All results below come from a machine-learned surrogate that estimates what the named method would give; none is a calculation or measurement. Some random noise has been added.

The predicted relaxed separation energy per unit area for HfC(110) (rock salt structure) coated with Li(110), with H impurities at 1.0e15 cm⁻² at the boundary (remark: not checked against measurements), using ML-r2SCAN, is about 2.4 J/m2.
For an overlayer of Ru(0001) on Zr-ended orthorhombic perovskite-type CaZrO3(010) with a sheet density of 5.2e14 Mn atoms per cm² at the buried interface (remark: this method failed a lab check: a work of adhesion's change between two substrates), the ML-r2SCAN+rVV10 relaxed separation energy per unit area is 2.50 J/m².
The ML-r2SCAN data give the work of separation after relaxation for a layer of Cr(110) on a substrate of NbN(001) (rock salt structure) with N at 6.9 atoms per nm² sandwiched between them (remark: not checked against measurements) as 2.3 J/m2.
Estimated work of adhesion (energy per area to part the interface into relaxed surfaces, leaving the impurity where the energy is lower) for an interface holding H at a coverage of 2/3 ML between Pd(001) and MgO(110) (rock salt structure) (remark: not checked against measurements) (ML-r2SCAN): 1.5 J/m2.
What does ML-r2SCAN give for the relaxed separation work of a film of Ag(111) on ruthenium diboride-type OsB2(210) with 3.8e14 atoms/cm² of B at the interface (remark: not checked against measurements)? about 1.9 J/m2.
As for Sr(111) on N-ended Ta2N(-12-11) (ε-Fe2N structure) with 13.7 atoms/nm² of C between them (remark: this method has passed no lab check, and failed one on pairs that react), the impurity-modified work of separation with ML-r2SCAN+rVV10 comes out at about 1.85 J/m2.
With exchange and correlation described by ML-r2SCAN+rVV10, the work of separation (relaxed separated slabs minus the joined interface, per unit area, with the impurity on its preferred side) for Sn(100) bonded to rock salt-type ZrN(110) with 0.90 ML of F in between (remark: this method has passed no lab check, and failed one on pairs that react) is 0.47 J/m².
Next is Ag(111) in contact with Si-ended V3Si(111) (A15 structure) across an interface containing C at a coverage of 0.81 ML (remark: not checked against measurements), where ML-r2SCAN puts the relaxed separation energy per unit area at about 0.9 J/m2.
The relaxed film-substrate work of separation that ML-r2SCAN+rVV10 assigns to Ta-ended aluminium diboride-type TaB2(0001) covered first with an amount of S equivalent to 2/3 ML and then with Ag(111) (remark: this method has passed no lab check, and failed one on pairs that react) is about 1.2 J/m².
Based on ML-r2SCAN+rVV10, the relaxed film-substrate work of separation for the interface between Au(111) and W2C(111) (ζ-Fe2N structure) containing 1.3e15 B atoms per square centimetre (remark: this method has passed no lab check, and failed one on pairs that react) is estimated at 2.1 J/m².
We report the ML-r2SCAN work of separation (relaxed separated slabs minus the joined interface, per unit area, with the impurity on its preferred side) for a film of Cu(111) on anti-anatase-type Mo2N(001) with S at an areal density of 5.5 nm^-2 at the interface (remark: not checked against measurements) as 0.8 J/m2.
The ML-r2SCAN+rVV10 value of the relaxed work of adhesion for an overlayer of Cu(001) on TaN(001) (rock salt structure) with Cr at 6.2 atoms per nm² at the buried interface (remark: this method has passed no lab check, and failed one on pairs that react) is 3.7 J/m2.
Question: For Ni(001) deposited over Cl at a coverage of 1/2 ML on Mg-ended cubic perovskite-type KMgF3(001) (remark: not checked against measurements), what is the impurity-modified work of separation in ML-r2SCAN? Answer: about 0.02 J/m2.
Density functional theory with ML-r2SCAN puts the work of adhesion (energy per area to part the interface into relaxed surfaces, leaving the impurity where the energy is lower) for Au(111)/SrO-ended SrTiO3(001) (cubic perovskite structure) with O impurities at 9.9e14 cm⁻² between film and substrate (remark: not checked against measurements) at about 0.7 J/m².
